formula; symmetry; theory; reflectance (λ = 550 nm) [%]
Au3Ca; Pnma, no. 62; ML-r²SCAN; 59.9
La10Ga2Bi3Se5; Pm; ML-r2SCAN+rVV10; 31.5
Ni6Ga6Sc3Sb2P; P1, no. 1; ML-r²SCAN; 49.8
NbCu2; I4/mmm; ML-r²SCAN; 54.9
TaSn2Ni8; C2/m, no. 12; ML-r²SCAN; 54.9
CaZrIr4Si4; P4/mmm; ML-r²SCAN; 46.5
Zn2Rh3Nb; P-62m, no. 189; ML-r²SCAN; 54.0
Bi2Ag2CaSr; Cmmm, no. 65; ML-r2SCAN+rVV10; 51.6
HfAu3Al; Pc; ML-r²SCAN; 53.9
ScLa3Ba3Te8; R-3m, no. 166; ML-r2SCAN+rVV10; 22.9
Y4Pd2Ga5; P2/m; ML-r²SCAN; 54.5
Zn9AuRh2; P4/mmm, no. 123; ML-r²SCAN; 59.2
CaZr2Nb2O6; P4/mmm; ML-r2SCAN+U; 40.8
AuAg2Sc2; C2/c, no. 15; ML-r²SCAN; 46.5
BaPdLaTe3; P21/m; ML-r2SCAN+rVV10; 30.0
Al4Ga3ScCa2; P-4m2, no. 115; ML-r²SCAN; 56.6
CaCu2Al2; I4/mmm; ML-r²SCAN; 70.7
Sc4Pd2Ni; R-3m; ML-r²SCAN; 40.3
HfTi3C4; Cmmm; ML-r²SCAN; 45.3
SnInLi2O4; I-42m, no. 121; ML-r²SCAN; 6.9
IrRuCaC2; I-4m2, no. 119; ML-r²SCAN; 38.2
Zr4AsC2S; P-6m2, no. 187; ML-r²SCAN; 41.8
YRu2Ge3; Cmcm; ML-r²SCAN; 45.3
Ga3Mg4AgSr2; P-4m2, no. 115; ML-r²SCAN; 51.9